Estimated by a model fitted to DFT

| Formula | Method | Remark | Work of separation per unit area [J m⁻²] |
|---|---|---|---|
| monoclinic Co₂Al₉(101) grown on hexagonal gallium nitride (0001)B | estimated r²SCAN+rVV10 | this method failed a lab check: work of separation | 3.05 |
| orthorhombic nickel germanide (101) grown on tetragonal CuAu(001) | estimated r²SCAN+rVV10 | - | 3.09 |